Surrogate-model predictions

ML-estimated r²SCAN+rVV10 predicts that a film of ZrIr3 (100) [Pm-3m] on Nb3Se4 (10-10) [P6_3/m] has a W_sep of 2.45 J m⁻². ML-estimated r²SCAN+rVV10 gives a film of Si (110) [Fd-3m] on Gd2Sn2O7 (110) [Fd-3m] a W_sep of 1.62 J m⁻². ML-estimated r²SCAN+rVV10 predicts that P42/nmc HgI2(001) on P-4m2 CdZnTe2(100) [zincblende (110)] has a W_sep of 0.21 J m⁻². ML-estimated r²SCAN+rVV10 predicts that Fm-3m Cu(110) on I4/mmm WSi2(101) has a W_sep of 3.21 J m⁻². ML-estimated r²SCAN+rVV10 gives a film of LaSn3 (110) [Pm-3m] on La2O3 (0001) [P-3m1] (remark: this method failed a lab check: work of separation) a W_sep of 1 J m⁻². ML-estimated r²SCAN+rVV10 gives a film of ZnCN2 (110) [I-42d] on Sr2B2O5 (100) [P2_1/c] a W_sep of 1.05 J m⁻². ML-estimated r²SCAN+rVV10 predicts that a film of Sr2Ru3O10 (100) [C2/m] on SrBi2Ta2O9 (110) [Cmc2_1] (remark: this method failed a lab check: work of separation) has a W_sep of 1.29 J m⁻². ML-estimated r²SCAN+rVV10 predicts that P63/mcm Sc5Si3(0001) on F-43m AlP(111)A (remark: this method failed a lab check: work of separation) has a W_sep of 2.44 J m⁻². ML-estimated r²SCAN+rVV10 predicts that a film of Be (10-10) [P6_3/mmc] on GaSb (111)A [F-43m] (remark: this method failed a lab check: work of separation) has a W_sep of 1.6 J m⁻². ML-estimated r²SCAN+rVV10 predicts that a film of SrRuO3 (100) [Pnma] on Sr2Nb2O7 (010) [Cmc2_1] (remark: this method failed a lab check: work of separation) has a W_sep of 1.87 J m⁻². ML-estimated r²SCAN+rVV10 predicts that a film of LaCu2 (10-11) [P6/mmm] on NiB (110) [Cmcm] has a W_sep of 3.49 J m⁻². ML-estimated r²SCAN+rVV10 gives Pm-3m BaNbO3(110) on Fm-3m Li2Te(111) (remark: this method failed a lab check: work of separation) a W_sep of 0.67 J m⁻². ML-estimated r²SCAN+rVV10 gives a film of Co (0001) [P6_3/mmc] on CuSe2 (101) [Pnnm] a W_sep of 2.35 J m⁻². ML-estimated r²SCAN+rVV10 gives a film of BaTiO3 (100) [P4mm] on CdCl2 (0001) [R-3m] a W_sep of 0.43 J m⁻². ML-estimated r²SCAN+rVV10 predicts that a film of Ni3C (11-23) [R-3c] on Ti2AlN (0001) [P6_3/mmc] has a W_sep of 6.01 J m⁻². ML-estimated r²SCAN+rVV10 gives P6/mmm ZrB2(10-11) on Fm-3m Ni(100) a W_sep of 4.17 J m⁻². ML-estimated r²SCAN+rVV10 predicts that a film of Bi2Sn2O7 (110) [Fd-3m] on GeTe (11-20) [R3m] has a W_sep of 0.51 J m⁻². ML-estimated r²SCAN+rVV10 predicts that Fm-3m NaBr(110) on P3221 CaIr2P2(10-10) has a W_sep of 0.56 J m⁻². ML-estimated r²SCAN+rVV10 predicts that a film of Cu3Au (100) [Pm-3m] on CaWO4 (001) [I4_1/a] (remark: this method failed a lab check: work of separation) has a W_sep of 0.84 J m⁻². ML-estimated r²SCAN+rVV10 gives a film of NbAs (001) [I4_1md] on TiGe2 (010) [Fddd] a W_sep of 3.58 J m⁻². ML-estimated r²SCAN+rVV10 gives a film of W (110) [Im-3m] on YRh2 (110) [Fd-3m] a W_sep of 4.7 J m⁻². ML-estimated r²SCAN+rVV10 gives Fd-3m PrPt2(111) on Fm-3m Ba2MgWO6(111) (remark: this method failed a lab check: work of separation) a W_sep of 2.42 J m⁻². ML-estimated r²SCAN+rVV10 gives a film of TiTe2 (0001) [P-3m1] on MoO2 (101) [P4_2/mnm] a W_sep of 0.69 J m⁻². ML-estimated r²SCAN+rVV10 gives a film of TiTe2 (0001) [P-3m1] on SrAg5 (10-10) [P6/mmm] a W_sep of 1.24 J m⁻².